Machine-learning estimates, not calculations

formula & symmetry & system & functional & remark & result \\
\hline
ZnTe & F-43m & nearest-neighbor pair of interstitial Fe and P on the Te site & ML-estimated HSE06 & - & defect-pair binding energy for P_Te(-1) + Fe_i(0) → P_Te–Fe_i(-1) 0.21 eV \\
silicon & - & Fe on the Si sublattice adjacent to one N atom in an interstitial position & ML-HSE06 & - & binding energy (positive if they attract) (between neutral defects) 1.04 eV \\
monoclinic ZrO2 & - & substitutional Ta on the Zr site paired with Ta occupying one Zr site at nearest-neighbour distance & estimated HSE06 & shallow levels aren't counted & location of ε(+1/0) above the valence band edge 4.52 eV \\
CaF2 & Fm-3m & migration of interstitial Te, fluorite-type, charge -2 & ML-estimated HSE06 & - & kinetic barrier to long-range diffusion 1.16 eV \\
crystalline InGaZnO4, with Ga and Zn ordered in rows & - & Ti substituting for Zn paired with Ag occupying one In site at nearest-neighbour distance & ML-predicted HSE06 & shallow levels aren't counted & E(+2/+1) − E_VBM 0.18 eV \\
SiGe & F-43m & interstitial Bi [0], ordered zinc-blende & ML-predicted HSE06 & - & energy barrier for diffusion (excluding formation) 1.54 eV \\
polar orthorhombic HfO2 & - & C at a site normally held by Hf next to Nb substituting for Hf & ML-predicted HSE06 & - & binding energy (positive if they attract) (Fermi level at the host's own trapped hole's level) 0.24 eV \\
zinc-blende GaP & - & single Nb atom replacing Ga and the Cd_Ga substitutional defect side by side & ML-predicted HSE06 & - & reaction energy gain for Cd_Ga(-1) + Nb_Ga(+1) → Cd_Ga–Nb_Ga(0) 0.46 eV \\
zircon-type HfSiO4 & - & Zn at a site normally held by Hf with Fe at an interstitial site as its nearest neighbour & ML-estimated HSE06 & - & binding energy (positive if they attract) (between neutral defects) 7.54 eV \\
diamond & - & Ge_C-Cl_i pair & ML-predicted HSE06 & shallow levels aren't counted & ε(0/-1) above the valence band maximum 4.17 eV \\
periclase (MgO) & - & Sc on Mg's site next to Y on Mg's site & ML-HSE06 & - & pair binding energy (Sc_Mg(0) + Y_Mg(0) → Sc_Mg–Y_Mg(0)) 0.6 eV \\
alpha-Al2O3 & - & H interstitial beside Be on the Al site & estimated HSE06 & shallow levels aren't counted & thermodynamic charge transition level (0/-2) from the valence band 6.25 eV \\
wurtzite AlN & P63mc & tellurium replacing a nitrogen atom next to a Mn_i interstitial & estimated HSE06 & - & reaction energy gain for Te_N(+1) + Mn_i(0) → Te_N–Mn_i(+1) 0.38 eV \\
4H-SiC & - & complex of B at a Si site and Cl on the Si site & ML-estimated HSE06 & - & binding energy at E_F = mid-gap 1.04 eV \\
zinc-blende GaAs & - & Te_As substitutional defect adjacent to the La_Ga substitutional defect & ML-HSE06 & - & complex binding energy, La_Ga(0) + Te_As(+1) → La_Ga–Te_As(+1) 0.05 eV \\
cubic Sc2O3 & Ia-3 & complex of S at a site normally held by O and an extra Fe atom between lattice sites at nearest-neighbour separation & surrogate HSE06 & shallow levels aren't counted & +4/+3 ionization level above the VBM 1.33 eV \\
β-Ga2O3 & C2/m & Na_Ga substitution paired with interstitial Co & surrogate HSE06 & - & complex binding energy for total charge +1 1.69 eV \\
2H-MoS2 & - & Zr-on-Mo substitution and B on the Mo sublattice side by side & surrogate HSE06 & shallow levels aren't counted & -1/-2 level, VBM-referenced 0.32 eV \\
Hf0.5Zr0.5O2 in hafnia's polar orthorhombic form, with Hf and Zr in alternate (001) planes & - & tantalum in place of one zirconium atom next to substitutional yttrium on the zirconium sublattice & ML-HSE06 & - & energy lowering upon pairing, Ta_Zr(+1) + Y_Zr(-1) → Ta_Zr–Y_Zr(0) 0.21 eV \\
Y2O3 & - & Hf in interstitial configuration [+4], bixbyite & surrogate r2SCAN & - & rate-limiting migration barrier 2.04 eV \\
bixbyite In2O3 & - & Pd interstitial [0] & ML-estimated r2SCAN & - & rate-limiting migration barrier 0.76 eV \\
zinc-blende InP & - & 1NN complex of the B-on-In substitution with Cd on the In sublattice & ML-HSE06 & - & neutral complex dissociation energy 0.04 eV \\
rutile SnO2 & P42/mnm & nearest-neighbor pair of a C interstitial and a missing O atom & ML-predicted HSE06 & - & binding energy when E_F lies at the valence band's top -2.47 eV \\
GeO2 & P3121 & migration of interstitial P, α-quartz, charge +3 & estimated r2SCAN & - & energy barrier for diffusion (excluding formation) 1.53 eV \\
diamond-cubic Ge & Fd-3m & Se on Ge's site next to Zn on Ge's site & surrogate HSE06 & - & binding energy (positive if they attract) (Se_Ge(+2) + Zn_Ge(-2) → Se_Ge–Zn_Ge(0)) 1.61 eV \\
rhombohedral perovskite LaAlO3 & - & Cd on Al's site next to Sc on Al's site & ML-HSE06 & shallow levels aren't counted & +1/0 charge-state transition energy above the VBM 0.51 eV \\
alpha-GaN & - & first-neighbour pair formed by a single F atom replacing N and Co at an interstitial site & ML-HSE06 & - & binding energy, neutral complex from neutral partners 0.84 eV \\
α-quartz SiO2 & - & N_O substitutional defect directly beside the Be_Si substitutional defect & surrogate HSE06 & - & binding energy (positive if they attract) (Be_Si(-2) + N_O(-1) → Be_Si–N_O(-3)) -2.28 eV \\
sinoite (Si2N2O) & - & N replacing an O atom beside Cl replacing an O atom & ML-estimated HSE06 & shallow levels aren't counted & 0/-2 ionization level above the VBM 4.99 eV \\
AlAs & - & Sb_Al bound to a nearest-neighbour Al vacancy carrying total charge -1, zinc-blende & surrogate HSE06 & - & rate-limiting migration barrier 2.08 eV \\
cubic BN & - & complex of Zr at a site normally held by B and Ta at a site normally held by B at nearest-neighbour separation & surrogate HSE06 & shallow levels aren't counted & energy of the +3/+2 transition above the valence band top 2.35 eV \\
La2O3 & P-3m1 & Cl migration by the vacancy mechanism, hexagonal, on O's site, paired with a vacancy of O, charge +1 & ML-predicted r2SCAN & - & energy barrier for diffusion (excluding formation) 2.7 eV \\